Machine-learning estimates, not calculations

crystal & space group & case & theory & result \\
\hline
SrTiO3 & I4/mcm & Ni_i, q = +3, tetragonal & surrogate r2SCAN & migration barrier 1.95 eV \\
YF3 & Pnma & vacancy-mediated N diffusion, orthorhombic, on F's site, paired with a vacancy of F, charge -3 & estimated r2SCAN & hopping barrier for long-range diffusion 1.86 eV \\